ML-r²SCAN with HSE06 band edges predicts that the HfPt₃–Ge(111) interface (remark: this method failed a lab check) has an n-type Schottky barrier of 0.66 eV.
ML-r²SCAN with HSE06 band edges gives Li on 6H-SiC(0001) (remark: this method failed a lab check) an n-type Schottky barrier of 0.90 eV.